{"formula": "GaAs/In0.25Al0.75P heterojunction, strained to Zn0.875Cd0.125Se (001)", "xc": "ML-HSE06 + SOC", "remark": "this method failed a lab check", "band offset CBM(In0.25Al0.75P) − CBM(GaAs) [eV]": -0.01}
{"formula": "Si0.0625Ge0.9375/Zn0.75Mg0.25S0.375Se0.5625Te0.0625 heterojunction, strained to ZnSe (001)", "xc": "ML-HSE06 + SOC", "remark": "this method failed a lab check", "band offset CBM(Zn0.75Mg0.25S0.375Se0.5625Te0.0625) − CBM(Si0.0625Ge0.9375) [eV]": 0.10}
{"formula": "In0.3125Ga0.6875As/In0.875Ga0.125As0.4375P0.5625 heterojunction, strained to GaAs (001)", "xc": "ML-HSE06 + SOC", "remark": "this method failed a lab check", "band offset CBM(In0.875Ga0.125As0.4375P0.5625) − CBM(In0.3125Ga0.6875As) [eV]": -0.03}
{"formula": "In0.3125Ga0.6875As0.75Sb0.25/In0.25Ga0.75As0.25Sb0.75 heterojunction, strained to InP (001)", "xc": "ML-HSE06 + SOC", "remark": "this method failed a lab check", "band offset CBM(In0.25Ga0.75As0.25Sb0.75) − CBM(In0.3125Ga0.6875As0.75Sb0.25) [eV]": 0.37}
{"formula": "InP/In0.125Ga0.875N heterojunction, strained to GaN (0001)", "xc": "ML-HSE06 + SOC", "remark": "this method failed a lab check", "band offset CBM(In0.125Ga0.875N) − CBM(InP) [eV]": 0.10}
{"formula": "In0.3125Ga0.6875As0.375P0.625/In0.1875Al0.0625Ga0.75As0.8125P0.1875 heterojunction, strained to Si0.5Ge0.5 (001)", "xc": "ML-HSE06 + SOC", "remark": "this method failed a lab check", "band offset CBM(In0.1875Al0.0625Ga0.75As0.8125P0.1875) − CBM(In0.3125Ga0.6875As0.375P0.625) [eV]": -0.07}
{"formula": "In0.5Ga0.5As0.25P0.75/Al0.4375Ga0.5625As heterojunction, strained to GaAs (001)", "xc": "ML-HSE06 + SOC", "remark": "this method failed a lab check", "band offset CBM(Al0.4375Ga0.5625As) − CBM(In0.5Ga0.5As0.25P0.75) [eV]": 0.34}
{"formula": "Hg0.625Zn0.375S/Hg0.5Cd0.5S heterojunction, strained to Si (001)", "xc": "ML-HSE06 + SOC", "remark": "this method failed a lab check", "band offset CBM(Hg0.5Cd0.5S) − CBM(Hg0.625Zn0.375S) [eV]": -0.10}
{"formula": "Si0.78125Ge0.21875/CdS0.4375Se0.5625 heterojunction, strained to InP (001)", "xc": "ML-HSE06 + SOC", "remark": "this method failed a lab check", "band offset CBM(CdS0.4375Se0.5625) − CBM(Si0.78125Ge0.21875) [eV]": 0.00}
{"formula": "In0.0625Ga0.9375As0.1875P0.8125/In0.75Ga0.25As0.625P0.375 heterojunction, strained to InP (110)", "xc": "ML-HSE06 + SOC", "remark": "this method failed a lab check", "band offset CBM(In0.75Ga0.25As0.625P0.375) − CBM(In0.0625Ga0.9375As0.1875P0.8125) [eV]": -0.16}
{"formula": "In0.5625Ga0.4375As/Al0.875Ga0.125As heterojunction, strained to InAs (001)", "xc": "ML-HSE06 + SOC", "remark": "this method failed a lab check", "band offset CBM(Al0.875Ga0.125As) − CBM(In0.5625Ga0.4375As) [eV]": 0.74}
{"formula": "InP/Zn0.5625Mg0.4375Se heterojunction, strained to GaAs (001)", "xc": "ML-HSE06 + SOC", "remark": "this method failed a lab check", "band offset CBM(Zn0.5625Mg0.4375Se) − CBM(InP) [eV]": 0.44}
{"formula": "CdSe0.5625Te0.4375/CdSe heterojunction, strained to MgTe (110)", "xc": "ML-HSE06 + SOC", "remark": "this method failed a lab check", "band offset CBM(CdSe) − CBM(CdSe0.5625Te0.4375) [eV]": -0.30}
{"formula": "Si0.53125Ge0.4375Sn0.03125/In0.6875Al0.3125As heterojunction, strained to Ge (110)", "xc": "ML-HSE06 + SOC", "remark": "this method failed a lab check", "band offset CBM(In0.6875Al0.3125As) − CBM(Si0.53125Ge0.4375Sn0.03125) [eV]": -0.04}
{"formula": "Zn0.5625Cd0.4375Se/Hg0.0625Zn0.9375Te heterojunction, strained to AlAs (110)", "xc": "ML-HSE06 + SOC", "remark": "this method failed a lab check", "band offset CBM(Hg0.0625Zn0.9375Te) − CBM(Zn0.5625Cd0.4375Se) [eV]": 0.70}
{"formula": "ZnS/Si0.78125Ge0.21875 heterojunction, strained to Ge (001)", "xc": "ML-HSE06 + SOC", "remark": "this method failed a lab check", "band offset CBM(Si0.78125Ge0.21875) − CBM(ZnS) [eV]": -0.47}
{"formula": "In0.1875Al0.8125As0.0625P0.9375/In0.4375Ga0.5625As heterojunction, strained to Al0.1875Ga0.8125As (001)", "xc": "ML-HSE06 + SOC", "remark": "this method failed a lab check", "band offset CBM(In0.4375Ga0.5625As) − CBM(In0.1875Al0.8125As0.0625P0.9375) [eV]": -0.23}
{"formula": "Zn0.25Cd0.75Se0.3125Te0.6875/Cd0.9375Mg0.0625Te on CdTe(001)", "xc": "ML-HSE06 + SOC", "remark": "this method failed a lab check", "band offset CBM(Cd0.9375Mg0.0625Te) − CBM(Zn0.25Cd0.75Se0.3125Te0.6875) [eV]": 0.27}
{"formula": "GaAs0.875Sb0.125/In0.1875Al0.125Ga0.6875As0.8125P0.1875 heterojunction, strained to GaAs (001)", "xc": "ML-HSE06 + SOC", "remark": "this method failed a lab check", "band offset CBM(In0.1875Al0.125Ga0.6875As0.8125P0.1875) − CBM(GaAs0.875Sb0.125) [eV]": 0.07}
{"formula": "Si0.125Ge0.875/AlAs0.25P0.75 heterojunction, strained to Si (001)", "xc": "ML-HSE06 + SOC", "remark": "this method failed a lab check", "band offset CBM(AlAs0.25P0.75) − CBM(Si0.125Ge0.875) [eV]": -0.37}
{"formula": "Cd0.0625Mg0.9375Se0.75Te0.25/Hg0.3125Mg0.6875Se on GaSb(001)", "xc": "ML-HSE06 + SOC", "remark": "this method failed a lab check", "band offset CBM(Hg0.3125Mg0.6875Se) − CBM(Cd0.0625Mg0.9375Se0.75Te0.25) [eV]": -0.93}
{"formula": "In0.5Ga0.5As/In0.1875Al0.8125Sb heterojunction, strained to GaSb (001)", "xc": "ML-HSE06 + SOC", "remark": "this method failed a lab check", "band offset CBM(In0.1875Al0.8125Sb) − CBM(In0.5Ga0.5As) [eV]": 1.30}
{"formula": "Si0.34375Ge0.65625/Si0.6875Ge0.1875Sn0.125 on Ge(001)", "xc": "ML-HSE06 + SOC", "remark": "this method failed a lab check", "band offset CBM(Si0.6875Ge0.1875Sn0.125) − CBM(Si0.34375Ge0.65625) [eV]": -0.16}
{"formula": "Al0.5Ga0.5As/In0.1875Al0.1875Ga0.625As heterojunction, strained to GaAs (001)", "xc": "ML-HSE06 + SOC", "remark": "this method failed a lab check", "band offset CBM(In0.1875Al0.1875Ga0.625As) − CBM(Al0.5Ga0.5As) [eV]": -0.38}